Estimates, from a fitted model

Columns: ML-estimated fundamental band gap [electron-volts]; ML-estimated thermal conductivity [W/(m K)]; ML-estimated highest zone-center phonon frequency [cm⁻¹]
Sn0.99Ru0.01O = 1.04 5.4 500
In1.7Al0.3CuS3.5 = 1.58 1.83 424
KPrAs2S6 = 2.27 0.78 416
CuGe0.05Ru0.95F6 = 1.98 2.54 587
LiOs0.85Ru0.15O3 (space group Pnma, No. 62) = 0.16 6.3 727
Sm0.9Sr0.1MnO3 = 1.29 2.81 626
Ho0.8Er0.2OF = 6.75 3.02 596
Pr0.75La4.25As2S9Cl3 (space group Pbcm, No. 57) = 2.68 0.90 383
Ge0.6C0.4O2 = 5.70 7.6 1480
Rb2In3FeSe7 = 1.64 0.84 255
EuIn2S5Zn = 2.26 1.41 358
Ag3LiSe4Ti = 1.71 0.63 360
Cu6H15C6O5P = 3.12 1.45 3047
LiSbSe3 = 1.27 1.14 307
HfPbSe3 = 0.91 0.84 214
AlN0.06Sb0.94 = 1.19 11.9 435
Zn0.88Mn0.12O = 3.28 10.2 590
K6Cu(TiO5)2 = 2.08 1.56 803
Eu4Br6Te = 2.94 0.83 156
Cs2Ge(HfSe3)2 = 1.45 0.61 258
AlCdAsS = 2.23 6.0 402
Li2CdGeS0.3Se3.7 = 2.25 1.62 398
Cs4Mg(GeSe3)2 = 2.39 0.468 337
GeBi1.8Mg0.2Te4 = 0.28 0.67 176